A fitted model's guesses for real and hypothetical materials (not calculations)

Zr3Ta12Al6Si2Ni3 [P-6m2] was studied in ML-r2SCAN, where its interband imaginary permittivity ε″ at 3 eV equals 16.3.
Sc₄CTe₂S [P2/m] was studied in ML-r2SCAN, where its interband imaginary permittivity ε″ at 3 eV equals 8.1.
Within ML-r2SCAN, L12 VIr₃ is found to have an interband imaginary permittivity ε″ at 3 eV of 31.2.
BaHfCaAg [P4mm] was studied in ML-r2SCAN, where its interband imaginary permittivity ε″ at 3 eV equals 6.38.
Within ML-r2SCAN, CoPd₃ [P6̄m2] is found to have an interband imaginary permittivity ε″ at 3 eV of 11.5.
Within ML-r²SCAN+rVV10, Ba₂NiZr₂ [C2/m] is found to have an interband imaginary permittivity ε″ at 3 eV of 10.0.
Within ML-r2SCAN, VGa2Al [I-4m2] is found to have an interband imaginary permittivity ε″ at 3 eV of 24.9.
Sr₄Au₂Ga [I4₁/amd] was studied in ML-r2SCAN, where its interband imaginary permittivity ε″ at 3 eV equals 3.72.
HfTiGa₄Ir₃Rh₃ [P3̄m1] was studied in ML-r2SCAN, where its interband imaginary permittivity ε″ at 3 eV equals 18.8.
Y₂Rh₅InGa₂ [P4/mbm] was studied in ML-r2SCAN, where its interband imaginary permittivity ε″ at 3 eV equals 10.4.
Ca2Sc4Cu3O2 [I4/mmm] was studied in ML-r2SCAN, where its interband imaginary permittivity ε″ at 3 eV equals 6.98.
BaAu4Be2 [Cmmm] was studied in ML-r2SCAN, where its interband imaginary permittivity ε″ at 3 eV equals 7.19.
Within ML-r2SCAN, FeIr₇O₁₂ [P2₁] is found to have an interband imaginary permittivity ε″ at 3 eV of 6.64.
Within ML-r2SCAN, Ir₂Cd₅ [P4̄2₁m] is found to have an interband imaginary permittivity ε″ at 3 eV of 12.2.
Within ML-r2SCAN, Cu₂In₅Ge [Pbam] is found to have an interband imaginary permittivity ε″ at 3 eV of 8.0.
CuAgRu₆ [P4/mmm] was studied in ML-r2SCAN, where its interband imaginary permittivity ε″ at 3 eV equals 19.2.